Neural-network predictions.

With ML-r²SCAN+rVV10 with HSE06 band edges, we obtain for the Ta (100)/Cu2O (110) contact (remark: this method failed a lab check) a hole barrier of 1.23 eV.